Ba2GaLaTe5 [Cmc2_1]; ML-r2SCAN+rVV10; incompressibility 31.3 GPa
Ag3P (trisilver phosphide) [I4/mcm], (100) slab; ML-r2SCAN+rVV10; work function 4.58 eV